* Zn₅Al₆O₁₄ (C2): ML-r2SCAN, quasi-harmonic to first order r2SCAN-calculated average linear thermal expansivity at T = 300 K 4.6 10⁻⁶/K
* Na2ReF6 (P42/mnm): ML-r2SCAN incompressibility 40.4 GPa
* BaCaWF₇ (P2₁/c), (2 0 1̄) surface, from the bulk band edges: ML-r2SCAN+U ionisation energy 5.04 eV
* ZrIrZn₁₁ (C2/m): ML-r2SCAN formation energy per atom -0.22 eV/atom
* NaBr(100) (Fm3̄m) covered by Ti₂AlN(0001) (P6₃/mmc): ML-r2SCAN+rVV10 with HSE06 band edges (remark: this method failed a lab check) n-type barrier height 0.49 eV
* ZnTa₂O₆ (zinc tantalate) (Pmmm), at T = 300 K: ML-r2SCAN lattice thermal conductivity without isotope scattering 4.7 W/m-K
* Ca₆V₂Ni₆Mo₃O₂₃ (P1̄): ML-r2SCAN+U hole mass 7.4 m₀
* amorphous Ta78Ge22 oxide: ML-r2SCAN+rVV10 (remark: a learned potential made the glass) volumetric mass density 6.76 g/cm^3
* Ba₂InFe₂Rh₂O₉ (Cmc2₁), (1 0 0) surface: ML-r2SCAN surface formation energy 1.02 J/m^2
* GdAl₂₃GeSi₅O₄₈ (Pm), at T = 300 K: ML-r2SCAN lattice thermal conductivity without isotope scattering 12.4 W/m-K
* KF(100) (Fm3̄m)/Zr₃GeO₈(001) (I4̄2m) heterojunction: ML-r2SCAN+rVV10 with HSE06 band edges VBM of KF relative to Zr₃GeO₈ -1.32 eV
* Sr2GeO4 (Fddd), C on O's site, in the growth that favours it most: ML-r2SCAN with HSE06 band edges (remark: further charges may be stable) defect formation energy E^f for a mid-gap Fermi level 4.26 eV